an ML model of the study of a defect (r2SCAN+rVV10, against HSE06's band edges) predicts that the F$_{S}$ defect in Bi$_{2}$Se$_{2}$S (Pnma) (remark: further charges may be stable) has a mid-gap defect formation energy in the most favourable chemical-potential limit of 0.13 eV. ML-r2SCAN with HSE06 band edges gives the F$_{Se}$ defect in AgBi$_{2}$InSe$_{5}$ (Cmc2$_{1}$) (under the most favorable growth conditions for the defect) (remark: further charges may be stable) a formation energy with the Fermi level at midgap of 0.79 eV. ML-r2SCAN with HSE06 band edges gives the Nb$_{Zr}$ defect in Pb$_{2}$ZrTiO$_{6}$ (P4mm) (under the most favorable growth conditions for the defect) (remark: further charges may be stable) a formation energy with the Fermi level at midgap of 0.09 eV. ML-r2SCAN with HSE06 band edges gives the Se$_{i}$ defect in ZnGa$_{2}$S$_{4}$ (I-4) (under the most favorable growth conditions for the defect) (remark: further charges may be stable) a formation energy with the Fermi level at midgap of 2.56 eV.